Values estimated by a neural network for possibly hypothetical materials (not first-principles results):

When Sn and Cu on each other's sites in CuAlSn2 (P21) (charge: 0) is calculated with ML-DFT (r2SCAN), the swap energy ΔE_swap for two nearby atoms is 1.11 eV. We ran ML-DFT (r2SCAN) on Zr in contact with a-ZrO2, interfacial oxygen 4.5 nm⁻² (remark: a learned potential made the glass; this method failed a lab check) and found that its effective work function is 3.54 eV. We ran ML-r2SCAN+rVV10 with HSE06 band edges on monoclinic HfZrO4(102) [ferroelectric hafnia (210)] with a TaSe3(10-1) overlayer (remark: this method failed a lab check) and found that its electron Schottky barrier is 3.36 eV. When a ScSi/AlGaSb2(001) Schottky contact is calculated with ML-DFT (r2SCAN), the specific interface energy γi is 0.38 J/m^2. We ran ML-r2SCAN with hybrid band edges on a-GaTaO4 on 1L-WS2 (remark: a learned potential made the glass; this method failed a lab check) and found that its conduction band offset (CBO, GaTaO4 relative to WS2) is 0.93 eV. When Tl3W in contact with a-SiO2 is calculated with ML-DFT (r2SCAN) (remark: a learned potential made the glass; this method failed a lab check), the effective work function is 3.75 eV. We ran ML-DFT (r2SCAN) on K2Na3B3 (P-4m2, No. 115) (remark: without LO-TO splitting) and found that its highest phonon wavenumber at q = 0 (without LO–TO splitting) is 1129 cm^-1. When YScN2 (P63/mmc, No. 194) is calculated with ML-DFT (r2SCAN), the ΔHf is -1.97 eV atom⁻¹. When SrCu2GeSeS3 (P1, No. 1) is calculated with ML-hybrid DFT (HSE06), the optical permittivity ε_opt is 5.90. We ran ML-DFT (r2SCAN) on Ag5Sb3Te6Pd10 (P4/mmm, No. 123) and found that its plasma energy ħω_p is 3.64 eV. When Sn(100) on TaN-ended Ta2N(−12−11) (ε-Fe2N structure) is calculated with ML-r2SCAN+rVV10 (remark: this method failed a lab check), the W_sep is 2.40 J/m^2. We ran ML-r2SCAN+rVV10 on BeTe(110) covered by Pt(111) (remark: this method failed a lab check) and found that its W_sep is 1.94 J/m^2. We ran ML-DFT (r2SCAN) on Ga8Si3Hg4Te7Se (P-1, No. 2) (remark: without LO-TO splitting) and found that its highest phonon wavenumber at q = 0 (without LO–TO splitting) is 400 cm^-1. We ran ML-r2SCAN with HSE06's shift on glassy Zr23.6Li7.6Ta5.1O63.7 (remark: a learned potential made the glass; this method failed a lab check) and found that its predicted Eg (Tauc) is 5.03 eV. We ran ML-r2SCAN+rVV10 on CsPI3 (P21/c, No. 14) and found that its electron effective mass is 1.13 mₑ. When CaGe on ZnTe(001) is calculated with ML-DFT (r2SCAN), the specific interface energy γi is -0.77 J/m^2.